These calculated values have been blurred a little, so none is exact

With approximate HSE06, we obtain for Lu on the Hf site in ferroelectric orthorhombic HfO2 a transition level for 0/-1 relative to the VBM of 0.38 eV.